Crystal & Symmetry & Functional & Cohesive energy per atom [eV per atom] \\
\hline
W8Rh6Pd3Mn18 & No. 99 & ML-DFT-r2SCAN & 5.0 \\
TaSb3Se8F4 & P-1 & ML-r²SCAN+rVV10 & 3.8 \\
InFe3 & No. 59 & ML-DFT-r2SCAN & 3.9 \\
Sr2Mg4Zn3Ge & P-4m2 & ML-DFT-r2SCAN & 2.1 \\
Li3F2 & R-3m & ML-r²SCAN+rVV10 & 3.8 \\
ZnRu5Mg2Si2 & No. 127 & ML-DFT-r2SCAN & 4.9 \\
Tl2MgSiF4 & No. 121 & ML-DFT-r2SCAN & 4.0 \\
OsRu3Ba11RbH24O3F & No. 6 & ML-DFT-r2SCAN & 3.6 \\